{"compound": "MgSn4O9", "space_group": "P2/c, No. 13", "method": "ML-DFT (r2SCAN)", "static dielectric constant κ": 10.8}